Q: What does ML-r2SCAN meta-GGA give for the (001) surface of Ba2(CN2)Br2 (C2/m)?
A: The ionisation energy is 5.95 eV.

Q: What does ML-r2SCAN+rVV10 give for MgBe4PoTe4 (F-43m)?
A: The hole effective mass m_h* is 0.48 m0.

Task: estimate the ML-r2SCAN+rVV10 result for the (001) surface of CrMo2P6Se3 (I41/a).
Answer: E_vac − E_F 5.10 eV

Q: What does an ML model of a learned potential give for a-GeAsTeS (atomic ratio Ge:As:Te:S = 19:15:48:18)?
A: The ρ_mass is 4.71 g cm⁻³.

Q: What does ML-r2SCAN with HSE06's shift give for a-Hf–Ga–O–N (22.7 at.% Hf, 15.8 at.% Ga, 46.8 at.% O and 14.8 at.% N) (remark: a learned potential made the glass; this method failed a lab check)?
A: The estimated E_g (Tauc) is 3.81 eV.

Task: estimate the ML-r2SCAN+rVV10 result for the (01-12) surface of SrCa2Bi2 (P-3m1).
Answer: ionisation energy 3.77 eV

Q: What does ML-r2SCAN meta-GGA give for Mn3RhSi (P1)?
A: The estimated VBM–CBM gap is 0.00 eV.

Task: estimate the ML-r2SCAN+rVV10 result for the ZrSiTe/1L TiS3 contact.
Answer: W_ad (unrelaxed) 0.30 J/m^2

Task: estimate the ML-r2SCANh result for Ba2Mg3Be4Ge2O13 (P-421m).
Answer: static ε_r 8.8

Q: What does ML-r2SCAN+rVV10 give for the Mg(10-10)/1L MoSSe (S side down) contact?
A: The W_ad (unrelaxed) is 0.71 J/m^2.

Task: estimate the ML-r2SCAN meta-GGA result for ScTiGa2 (P21/m).
Answer: bulk modulus B 100 GPa

Task: estimate the ML-HSE06 with spin–orbit coupling result for the junction between ZnTe and CdSTe (Te content 43.75%), strained to GaAs0.125Sb0.875 (110) (remark: this method failed a lab check).
Answer: conduction band offset of CdS0.5625Te0.4375 with respect to ZnTe -1.14 eV

Q: What does ML-r2SCAN meta-GGA give for amorphous SiO2/HfO2 with an oxide layer of 75% Tc and 25% Te (remark: a learned potential made the glass; this method failed a lab check; the HfO2 is largely crystalline)?
A: The shift in threshold voltage is -0.337 V.

Task: estimate the ML-r2SCAN meta-GGA result for the (310) surface of SrCa4TePbS7 (C2/c).
Answer: γ_surf 0.42 J/m^2

Q: What does ML-r2SCAN meta-GGA give for CuAsTe (Pnma) (remark: without LO-TO splitting)?
A: The top zone-centre optical mode is 232 cm^-1.

Q: What does ML-r2SCAN meta-GGA give for the a-SiO2/a-HfO2 interface with Ti–Al oxide interlayer (cation ratio 75:25) (remark: a learned potential made the glass; this method failed a lab check; the HfO2 is largely crystalline)?
A: The shift in threshold voltage is 0.006 V.

Task: estimate the ML-r2SCAN+rVV10 result for the (11-20) surface of CuZnTe2 (R3m).
Answer: E_vac − E_F 5.31 eV

Q: What does an ML model of the study of a defect (r2SCAN, against HSE06's band edges) give for antisite Zn on the Sn sublattice in ZnSnS3 (Pnma) (remark: further charges may be stable)?
A: The defect formation energy for a midgap Fermi level, minimized over the allowed atomic chemical potentials is 1.68 eV.

Task: estimate the ML-r2SCAN meta-GGA result for MgHfN2 (I41/amd).
Answer: m_e* 0.28 m0

Q: What does ML-r2SCAN+rVV10, averaged at 300 K give for AlGaTePbO7 (Cm)?
A: The avg. m_h* is 1.38 m0.

Q: What does ML-r2SCAN+rVV10 give for Fr9Sb3Se8S4 (P3121)?
A: The shear modulus is 5.3 GPa.

Q: What does ML-HSE06 with spin–orbit coupling give for the junction between SiGe (Ge content 68.75%) and In0.1875Al0.6875Ga0.125P, strained to GaAs0.1875P0.8125 (001) (remark: this method failed a lab check)?
A: The conduction band offset of In0.1875Al0.6875Ga0.125P with respect to Si0.3125Ge0.6875 is -0.16 eV.

Task: estimate the ML-r2SCAN+rVV10, without spin-orbit coupling, averaged at 300 K, over all directions result for CsTh2As2P (P-3m1).
Answer: avg. m_h* 1.09 m0

Task: estimate the ML-r2SCAN+rVV10 with HSE06 band edges result for the tetragonal BaSrTi2O6(100) [perovskite (110)]/cubic BaSnO3(110) heterojunction, lattice match 4.
Answer: valence band offset of BaSrTi2O6 with respect to BaSnO3 0.50 eV

Q: What does ML-HSE06 hybrid DFT give for In2AsSe4 (P4/nnc)?
A: The estimated VBM–CBM gap is 2.02 eV.

Q: What does ML-r2SCAN with HSE06's shift give for a-B18.2P15.5O66.2 (remark: a learned potential made the glass; this method failed a lab check)?
A: The estimated E_g (Tauc) is 7.64 eV.

Q: What does an ML model of the study of adsorption in HSE06+D4 (starting from r2SCAN's structures) give for the (100) surface of NiGe3 (Cmce)?
A: The H adsorption energy (HSE06+D4) is 0.09 eV.

Task: estimate the ML model of the study of a defect (r2SCAN+rVV10, against HSE06's band edges, with one trapped carrier's self-interaction removed) result for an I dopant on a F site in BaAgSF (P4/nmm) (remark: further charges may be stable).
Answer: defect formation energy for a midgap Fermi level, minimized over the allowed atomic chemical potentials 3.62 eV

Q: What does ML-r2SCAN+U give for one antimony and one potassium atom with their lattice sites swapped in KUSbO6 (Ima2) (charge: 0)?
A: The swap energy ΔE_swap for two nearby atoms is 4.30 eV.

Q: What does ML-r2SCAN with HSE06 band edges give for 4H-SiC(0001) with a V3Pd overlayer (remark: this method failed a lab check)?
A: The electron Schottky barrier is 0.97 eV.

Task: estimate the ML-r2SCAN meta-GGA result for BaBeGeO4 (Cm) (at 300 K).
Answer: lattice thermal conductivity without isotope scattering 3.4 W m-1 K-1

Task: estimate the ML-HSE06 with spin–orbit coupling result for the junction between CdS0.3125Se0.5625Te0.125 and AlGaSb (Al content 87.5%), strained to GaSb (110) (remark: this method failed a lab check).
Answer: valence band offset of CdS0.3125Se0.5625Te0.125 with respect to Al0.875Ga0.125Sb -1.19 eV